Machine-learning estimates, not calculations

- AlAs(100)/Co3O4(100) interface: surrogate r2SCAN+rVV10 work per unit area to separate the interface into two free surfaces 3.25 J m-2
- tetragonal YSi2(001)/Ir2Si(001) interface: surrogate r2SCAN+rVV10 work per unit area to separate the interface into two free surfaces 4.12 J m-2
- Ac(111)/Na(100) interface: surrogate r2SCAN+rVV10 work per unit area to separate the interface into two free surfaces 0.71 J m-2
- TaIr3(111)/1T'-MoTe2(001) interface: surrogate r2SCAN+rVV10 work per unit area to separate the interface into two free surfaces 1.6 J m-2
- MnS(100)/SrO(100) interface: surrogate r2SCAN+rVV10 work per unit area to separate the interface into two free surfaces 1.21 J m-2
- Cmc21 Bi2SiO5(100) on R-3 CaSnO3(10-14): surrogate r2SCAN+rVV10 work per unit area to separate the interface into two free surfaces 1.55 J m-2
- CuTe(001)/MoSe2(0001) interface: surrogate r2SCAN+rVV10 (remark: this method failed a lab check: work of separation) work per unit area to separate the interface into two free surfaces 0.29 J m-2
- ZrGe(001)/VN(100) interface: surrogate r2SCAN+rVV10 work per unit area to separate the interface into two free surfaces 1.69 J m-2
- Ge2As2Te5(0001)/tetragonal ZrO2(100) interface: surrogate r2SCAN+rVV10 work per unit area to separate the interface into two free surfaces 0.49 J m-2
- TaSi2(0001)/Cr(111) interface: surrogate r2SCAN+rVV10 work per unit area to separate the interface into two free surfaces 3.91 J m-2
- ZrH2(101)/MgTiO3(0001) interface: surrogate r2SCAN+rVV10 (remark: this method failed a lab check: work of separation) work per unit area to separate the interface into two free surfaces 0.83 J m-2
- P6/mmm YCu5(10-10) on Fm-3m GeTe(111): surrogate r2SCAN+rVV10 (remark: this method failed a lab check: work of separation) work per unit area to separate the interface into two free surfaces 2 J m-2